{"formula": "Zn4GeTe5", "sg": "P1", "xc": "ML-HSE06+D3", "predicted electronic band gap [eV]": 1.60}
{"formula": "glassy Zn–Sc–La–O (35.3 at.% Zn, 7.1 at.% Sc, 4.7 at.% La and 52.9 at.% O)", "xc": "ML-r2SCAN with HSE06's shift", "remark": "a learned potential made the glass; this method failed a lab check", "predicted Tauc gap [eV]": 3.04}
{"formula": "Cs2Rb4BSbCl22", "sg": "P-4", "xc": "ML-r2SCAN+rVV10", "m_e* [m_0]": 4.3}
{"formula": "Mg3W2N4", "sg": "P-6m2", "xc": "ML-r²SCAN", "predicted electronic band gap [eV]": 0.00}
{"formula": "La2PdS5", "sg": "Pnma", "case": "(100) surface, from the bulk band edges", "xc": "ML-r2SCAN+rVV10", "ionisation energy [eV]": 5.00}
{"formula": "CrTe7O16", "sg": "P1", "case": "(3-12) surface", "xc": "ML-r²SCAN", "surface energy [J/m^2]": 0.48}
{"formula": "GaAsSb (75% Sb)–GaPSb (50% Sb) heterointerface, coherently strained to (001)-oriented InP", "xc": "ML-HSE06 + spin-orbit coupling", "remark": "this method failed a lab check", "hole barrier from GaAs0.25Sb0.75 into GaP0.5Sb0.5 [eV]": 0.33}
{"formula": "(1 1 1) ordered BeGa0.5Al0.5O2 surface", "sg": "C2/m", "xc": "ML-r²SCAN", "ionisation energy [eV]": 4.77}
{"formula": "C16H16O5S", "sg": "P-1", "case": "N atom occupying an O lattice site (NO)", "xc": "ML-r2SCAN+rVV10 with HSE06 band edges", "remark": "further charges may be stable", "(0/+) CTL above the VBM [eV]": 0.40}
{"formula": "monolayer MoSi2N4 on HfN(100)", "xc": "ML-r2SCAN+rVV10 with HSE06 band edges", "remark": "this method failed a lab check", "electron barrier height [eV]": -0.15}
{"formula": "CoAl31O48", "sg": "R3", "xc": "ML-r²SCAN", "compression modulus [GPa]": 262}
{"formula": "SrMnSiSe4", "sg": "P2_1/m", "xc": "ML-HSE", "predicted electronic band gap [eV]": 2.62}